Learned estimates of DFT results for possibly hypothetical materials (not calculations):

At the ML-r2SCAN+U level, Mg11 Ni24 O36 Sr1 (#65) shows an effective mass (holes) of 2.20 m_0.
According to ML-r2SCAN, LiGaSi2O6 clinopyroxene (#15) has an effective mass (holes) of 3.7 m_0.
At the ML-r2SCAN+rVV10, averaged at 300 K level, Rb3Ce2ScS6 (C2/m) shows a direction-averaged hole mass of 48 m_0.
At the ML-r2SCAN+rVV10 level, C4H12Cl3CuN2 (#15) shows an effective mass (holes) of 17.8 m_0.
According to ML-r2SCAN+rVV10, Ga1 Sc1 Se3 Zn1 (#11) has an effective mass (holes) of 0.64 m_0.
At the ML-r2SCAN level, BiNb3(PO4)6 (R3) shows an effective mass (holes) of 13.0 m_0.
According to ML-r2SCAN+U, Ba2 Mn1 O7 Si2 (#15) has an effective mass (holes) of 22.6 m_0.
At the ML-r2SCAN level, Ga1 O3 Rh1 (#63) shows an effective mass (holes) of 2.81 m_0.
At the ML-r2SCAN level, Ca2 Cu1 F6 (#136) shows an effective mass (holes) of 27.5 m_0.
According to ML-r2SCAN+rVV10, Na2SrZnSb2 (Pmc21) has an effective mass (holes) of 0.37 m_0.
According to ML-r2SCAN, ordered Cd0.5Zn0.5S2 (#81) has an effective mass (holes) of 1.24 m_0.
According to ML-r2SCAN+U, Au1 F18 Ga3 Ru2 (#130) has an effective mass (holes) of 22.9 m_0.
According to ML-r2SCAN, averaged at 300 K, over all directions, F2 H4 Sr2 Zn1 (#156) has a direction-averaged hole mass of 0.97 m_0.
At the ML-r2SCAN level, F1 O4 P1 Sn1 (#62) shows an effective mass (holes) of 3.6 m_0.
According to ML-r2SCAN, Lu2TeO6 (P321) has an effective mass (holes) of 9.8 m_0.
According to ML-r2SCAN+rVV10, C12H22B12Cl12Se4 (#2) has an effective mass (holes) of 5.1 m_0.